{"formula": "Sr3Cu2Sc4", "sg": "C2/m", "xc": "ML-DFT-r2SCAN", "shear modulus [GPa]": 14.5}